Estimates, from a fitted model

# ML-estimated formation enthalpy per atom [eV per atom]
Si3V = -0.31
CoIn = -0.03
Rh3F = -0.51
Ag4F10Ni3 = -1.7
Pb4Zr5 (Pnma) = -0.49
Ir2InHf = -0.76
Sn3Cl2 (P2_1/c) = -0.64
Ca5As8 = -0.9
CuCsSe2 (I-42d) = -0.69
CuSi = -0.04
KNdBr4 = -2.2
Sn0.94Pb0.06Cl2 = -1.1
InMnI3Cl2 = -0.9
GeO = -1.4
LaAg2Cl5 = -1.7
PdBa2O4 = -2.1